These notes report only estimates from a machine-learned model of what the named methods would give, not calculations or measurements. Some random noise has been added.

The estimated r2SCAN meta-GGA prediction for the interface segregation energy of palladium at an interstitial site at an interface site in the PdGe/Si(111) stack (remark: an idealized interface) is -1.6 eV.
Turning to a single fluorine interstitial at the junction of Ca2In and Ge(110) (remark: an idealized interface), the estimated r2SCAN meta-GGA segregation energy (negative when the best interface site is more stable than a site inside the semiconductor) amounts to -3.02 eV.
For reference, the estimated r2SCAN meta-GGA dopant segregation energy (positive if the dopant prefers the semiconductor interior to every interface site) for the tungsten interstitial placed at the ScNiGa2-on-Si(001) interface (remark: an idealized interface) is -2.2 eV.
According to estimated r2SCAN meta-GGA, the best-site segregation energy for the NiSi2/Ge(111) heterointerface hosting tin at a site normally held by Ge (remark: an idealized interface) equals -0.5 eV.
Going by estimated r2SCAN meta-GGA, the segregation energy (negative when the best interface site is more stable than a site inside the semiconductor) for bismuth at a site normally held by Si at the interface of Si(001) with an overlayer of Sc (remark: an idealized interface) should be -1.33 eV.
Entry for an extra iron atom between lattice sites at the TaSi2/Ge(111) interface (remark: an idealized interface): estimated r2SCAN meta-GGA bulk-to-interface transfer energy (dopant energy at the best interface site minus that in the semiconductor) = -3.54 eV.
The estimated r2SCAN meta-GGA data give the segregation energy (minimum dopant energy over interface sites minus its energy within the semiconductor) for one platinum atom in an interstitial position placed at the W-on-Ge(111) interface (remark: an idealized interface) as -2.32 eV.
Question: For a single nitrogen interstitial at an interface site in the ScP/Si(001) stack (remark: an idealized interface), what is the interfacial dopant segregation energy in estimated r2SCAN meta-GGA? Answer: about -2.0 eV.
The estimated r2SCAN meta-GGA functional places the minimum segregation energy (interface minus semiconductor interior, at the most favourable site) for Bi on Si(111) with interstitial niobium at the interface (remark: an idealized interface) at about -0.5 eV.
For the interface segregation energy (referenced to the dopant inside the semiconductor, negative if the best interface site attracts it) of the gallium-on-Si substitution at the interface that Si(001) forms with HfGe (remark: an idealized interface), estimated r2SCAN meta-GGA yields -0.8 eV.
Estimated r2SCAN meta-GGA predicts the best-site segregation energy for an interface between W and Si(001) containing the W_i defect (remark: an idealized interface) to be -2.9 eV.
The estimated r2SCAN meta-GGA functional places the segregation energy (minimum dopant energy over interface sites minus its energy within the semiconductor) for the Zr5Ge3 (Mn5Si3 type)/SiGe(001) interface with one bismuth atom in place of a host Si atom (remark: an idealized interface) at -1.9 eV.
Based on estimated r2SCAN meta-GGA, the best-site segregation energy (interface minus semiconductor interior) for zinc at a site normally held by Si at an interface site in the Sc2Pt (relaxed from COD 2106085)/Si(111) stack (remark: an idealized interface) is estimated at -1.22 eV.
Entry for a substitutional aluminum atom at the buried interface of YGe-covered Ge(001) (remark: an idealized interface): estimated r2SCAN meta-GGA interfacial segregation energy = -0.8 eV.
Estimated r2SCAN meta-GGA predicts the bulk-to-interface transfer energy (dopant energy at the best interface site minus that in the semiconductor) for substitutional tin at the Y2In/SiGe(001) interface (remark: an idealized interface) to be about -0.2 eV.
Q: What is the estimated r2SCAN meta-GGA bulk-to-interface segregation energy for the YCu2/Si(111) heterointerface hosting the niobium interstitial (remark: an idealized interface)? A: about -1.9 eV.
With estimated r2SCAN meta-GGA, the bulk-to-interface transfer energy (dopant energy at the best interface site minus that in the semiconductor) for the cobalt interstitial at an interface site in the Mo3Ge (A15)/Si(001) stack (remark: an idealized interface) is -2.34 eV.
